# Learned estimates of DFT results for materials that may not exist

## SnMg$_4$S$_6$ in Cc, No. 9, S-site vacancy (V$_{S}$)
ML-DD-RSH-CAM results
remark: further charges may be stable
transition level above valence band (0/-1): 3.91 eV